Crystal & Symmetry & System & Theory & Ionization energy [eV] \\
\hline
(001)-oriented La$_{2}$Sc$_{2}$O$_{5}$ surface & #62 & from the bulk band edges & ML-r2SCAN & 2.94 \\
(01-18)-oriented CaLi$_{2}$(CO$_{3}$)$_{2}$ surface & #148 & from the bulk band edges & ML-HSE06 & 7.34 \\
LuMo(PO4)3 & R3c & (10-11) surface, from the bulk band edges & ML-r2SCAN & 8.80 \\
(11-1)-oriented (H$_{3}$S)Al(H$_{5}$S$_{2}$)F$_{5}$·2H$_{2}$O surface & #7 & from the bulk band edges & ML-r2SCAN+rVV10 & 6.97 \\